Estimates for ideal, clean interfaces

With surrogate r2SCAN+rVV10, we obtain for a film of YRh₂ (100) on Al (100) a work of separation (WoS) of 3.86 J m-2.